Predictions of a model fitted to DFT for possibly hypothetical materials (not first-principles results)

Within ML-r2SCAN with HSE06's shift, Ta0.59Al0.41OxNy glass (N/(N+O) = 0.13) (remark: a learned potential made the glass; this method failed a lab check) is found to have an estimated Tauc band gap of 4.11 eV.
Ta0.78Ba0.22O2.17 glass was studied in ML-r2SCAN with HSE06's shift (remark: a learned potential made the glass; this method failed a lab check), where its estimated Tauc band gap equals 4.80 eV.
Hf0.56Al0.44OxNy glass (N/(N+O) = 0.44) was studied in ML-r2SCAN with HSE06's shift (remark: a learned potential made the glass; this method failed a lab check), where its estimated Tauc band gap equals 3.68 eV.
amorphous La53Hf41Zr6 oxide was studied in ML-r2SCAN with HSE06's shift (remark: a learned potential made the glass; this method failed a lab check), where its estimated Tauc band gap equals 5.34 eV.
Within ML-r2SCAN with HSE06's shift, amorphous Al46B38Sc16 oxide (remark: a learned potential made the glass; this method failed a lab check) is found to have an estimated Tauc band gap of 6.17 eV.
Within ML-r2SCAN with HSE06's shift, In25S36Se39 glass (remark: a learned potential made the glass; this method failed a lab check) is found to have an estimated Tauc band gap of 1.54 eV.
Ga0.84Ta0.16O1.66 glass was studied in ML-r2SCAN with HSE06's shift (remark: a learned potential made the glass; this method failed a lab check), where its estimated Tauc band gap equals 4.18 eV.
amorphous Hf57Bi25Y18 oxide was studied in ML-r2SCAN with HSE06's shift (remark: a learned potential made the glass; this method failed a lab check), where its estimated Tauc band gap equals 3.98 eV.
Within ML-r2SCAN with HSE06's shift, amorphous Si61Mg39 oxynitride with 44% N (remark: a learned potential made the glass; this method failed a lab check) is found to have an estimated Tauc band gap of 4.99 eV.
Si0.51K0.26B0.23O1.495 glass was studied in ML-r2SCAN with HSE06's shift (remark: a learned potential made the glass; this method failed a lab check), where its estimated Tauc band gap equals 6.58 eV.
Within ML-r2SCAN with HSE06's shift, Hf0.63W0.37O2.37 glass (remark: a learned potential made the glass; this method failed a lab check) is found to have an estimated Tauc band gap of 4.15 eV.
Al0.62Mg0.26Si0.12O1.43 glass was studied in ML-r2SCAN with HSE06's shift (remark: a learned potential made the glass; this method failed a lab check), where its estimated Tauc band gap equals 5.37 eV.
Ta0.37Sc0.32K0.31O1.56 glass was studied in ML-r2SCAN with HSE06's shift (remark: a learned potential made the glass; this method failed a lab check), where its estimated Tauc band gap equals 5.06 eV.
Within ML-r2SCAN with HSE06's shift, Al0.66Si0.18K0.16O1.43 glass (remark: a learned potential made the glass; this method failed a lab check) is found to have an estimated Tauc band gap of 5.65 eV.
Within ML-r2SCAN with HSE06's shift, amorphous Hf64Si17Ca12Zr7 oxide (remark: a learned potential made the glass; this method failed a lab check) is found to have an estimated Tauc band gap of 5.60 eV.
Within ML-r2SCAN with HSE06's shift, Si0.7Ba0.15Mg0.09K0.06O1.67 glass (remark: a learned potential made the glass; this method failed a lab check) is found to have an estimated Tauc band gap of 6.33 eV.
Within ML-r2SCAN with HSE06's shift, Si0.48B0.31Al0.12Zr0.09OxNy glass (N/(N+O) = 0.33) (remark: a learned potential made the glass; this method failed a lab check) is found to have an estimated Tauc band gap of 4.33 eV.
Sb15Se55Sn30 glass was studied in ML-r2SCAN with HSE06's shift (remark: a learned potential made the glass; this method failed a lab check), where its estimated Tauc band gap equals 1.00 eV.
Within ML-r2SCAN with HSE06's shift, Si0.56La0.44O1.78 glass (remark: a learned potential made the glass; this method failed a lab check) is found to have an estimated Tauc band gap of 6.37 eV.
amorphous V74La21Si5 oxide was studied in ML-r2SCAN with HSE06's shift (remark: a learned potential made the glass; this method failed a lab check), where its estimated Tauc band gap equals 4.05 eV.
Within ML-r2SCAN with HSE06's shift, amorphous Si87B7Ti6 oxynitride with 5% N (remark: a learned potential made the glass; this method failed a lab check) is found to have an estimated Tauc band gap of 4.81 eV.
Hf0.74Si0.26OxNy glass (N/(N+O) = 0.37) was studied in ML-r2SCAN with HSE06's shift (remark: a learned potential made the glass; this method failed a lab check), where its estimated Tauc band gap equals 3.79 eV.
amorphous Pt68Hf32 oxide was studied in ML-r2SCAN with HSE06's shift (remark: a learned potential made the glass; this method failed a lab check), where its estimated Tauc band gap equals 3.76 eV.
Within ML-r2SCAN with HSE06's shift, Si0.92La0.08OxNy glass (N/(N+O) = 0.12) (remark: a learned potential made the glass; this method failed a lab check) is found to have an estimated Tauc band gap of 5.92 eV.
amorphous Si63B22Ta15 oxide was studied in ML-r2SCAN with HSE06's shift (remark: a learned potential made the glass; this method failed a lab check), where its estimated Tauc band gap equals 5.66 eV.
amorphous Ta35Ti32Hf25Zr8 oxide was studied in ML-r2SCAN with HSE06's shift (remark: a learned potential made the glass; this method failed a lab check), where its estimated Tauc band gap equals 4.34 eV.
amorphous Zr41Hf33Sr22Si4 oxide was studied in ML-r2SCAN with HSE06's shift (remark: a learned potential made the glass; this method failed a lab check), where its estimated Tauc band gap equals 5.36 eV.
Within ML-r2SCAN with HSE06's shift, amorphous Al57Zr43 oxynitride with 31% N (remark: a learned potential made the glass; this method failed a lab check) is found to have an estimated Tauc band gap of 3.81 eV.
La0.45Hf0.43Pb0.12O1.655 glass was studied in ML-r2SCAN with HSE06's shift (remark: a learned potential made the glass; this method failed a lab check), where its estimated Tauc band gap equals 4.02 eV.
Within ML-r2SCAN with HSE06's shift, amorphous Hf49Ti31Ba20 oxide (remark: a learned potential made the glass; this method failed a lab check) is found to have an estimated Tauc band gap of 4.52 eV.
Hf0.69W0.31O2.31 glass was studied in ML-r2SCAN with HSE06's shift (remark: a learned potential made the glass; this method failed a lab check), where its estimated Tauc band gap equals 4.15 eV.
Ga13Ge13Se22Te52 glass was studied in ML-r2SCAN with HSE06's shift (remark: a learned potential made the glass; this method failed a lab check), where its estimated Tauc band gap equals 0.75 eV.